ML estimates for known or invented materials.

We ran ML-r²SCAN on Hf₇TiO₁₆ (space group P1̄, no. 2) and found that its highest LO frequency of the IR-active modes is 814 cm⁻¹.
We ran ML-r²SCAN+U and HSE06 on SrCaMnF₆ (space group P2₁2₁2, no. 18) and found that its highest LO frequency of the IR-active modes is 480 cm⁻¹.
We ran ML-r²SCAN on LiBiSCl₂ (space group Cmcm, no. 63) and found that its highest LO frequency of the IR-active modes is 396 cm⁻¹.
We ran ML-r²SCAN+rVV10 and r²SCAN on NaIn7S11 (space group P2) and found that its highest LO frequency of the IR-active modes is 367 cm⁻¹.
When CrHfTaO₆ (space group P4₂nm, no. 102) is calculated with ML-r²SCAN+U and HSE06, the highest LO frequency of the IR-active modes is 821 cm⁻¹.
We ran ML-r²SCAN and r²SCAN+rVV10 on NaBSe2 (space group C2/m) and found that its highest LO frequency of the IR-active modes is 852 cm⁻¹.
We ran ML-r²SCAN+U and HSE06 on BaFeCl5 (space group P21/c) and found that its highest LO frequency of the IR-active modes is 382 cm⁻¹.
When BaZr₅TiPb₄O₁₆ (space group P1, no. 1) is calculated with ML-r²SCAN, the highest LO frequency of the IR-active modes is 753 cm⁻¹.
We ran ML-r²SCAN on Tm₂Hf₂O₇ (space group P1̄, no. 2) and found that its highest LO frequency of the IR-active modes is 766 cm⁻¹.
When NiP₂O₆ (space group P6̄2c, no. 190) is calculated with ML-r²SCAN+U and HSE06, the highest LO frequency of the IR-active modes is 1339 cm⁻¹.
We ran ML-r²SCAN and r²SCAN+rVV10 on BaLaCuTeS₂ (space group Cmcm, no. 63) and found that its highest LO frequency of the IR-active modes is 285 cm⁻¹.
When TlBS₃ (space group Cc, no. 9) is calculated with ML-r²SCAN, the highest LO frequency of the IR-active modes is 774 cm⁻¹.
We ran ML-r²SCAN+U and HSE06 on Mg₃TiO₄ (space group P2/m, no. 10) and found that its highest LO frequency of the IR-active modes is 711 cm⁻¹.
We ran ML-r²SCAN+rVV10 and r²SCAN on ZrTa₂O₆F₂ (space group P3̄m1, no. 164) and found that its highest LO frequency of the IR-active modes is 962 cm⁻¹.
When CaGe(PO₄)₂ (space group C2/m, no. 12) is calculated with ML-r²SCAN, the highest LO frequency of the IR-active modes is 1259 cm⁻¹.
We ran ML-r²SCAN on Ca₂HfSnO₆ (space group P3̄, no. 147) and found that its highest LO frequency of the IR-active modes is 731 cm⁻¹.